Estimates, from a fitted model

Columns: ML-estimated average volume per atom [Å³]; ML-estimated bulk modulus K [gigapascals]; ML-estimated Debye temperature [K]
LaNiSe3: 21.6, 76, 251
Ce9Co26P12: 14.08, 140, 370
Sr3CaPtO6: 14.21, 120, 401
LiY3SiS7: 19.85, 70, 344
RbGe2 (space group P6/mmm): 29.0, 30, 212
F12KSb2: 15.03, 15, 210
La2BCl: 24.9, 58, 240
Ag3(SO4)F: 13.84, 61, 165
PtB2: 9.63, 270, 404
Na2Ga3SbTe8: 32.3, 19, 148
PCF: 17.78, 7.2, 177
DySi2Ag2: 18.26, 100, 328
RbAg5Te3: 26.7, 35, 136
Ba2FeSe3: 29.9, 40, 202
Ba2MnNiIF7: 17.70, 50, 258
Cr2S: 13.34, 110, 423
Hg3Se2F2: 20.7, 40, 141
K3Tb0.6Ce0.4P2S8: 26.5, 22, 225
Li2Cu6Si6O7: 13.12, 79, 412
FeGe3Se7N5O8: 19.71, 24, 223
Y3CoP3: 20.1, 100, 395
K3V5Nd4H8O24: 12.82, 53, 346
SmGaPbO4: 14.70, 100, 323
SmPH5NO7: 10.23, 46, 360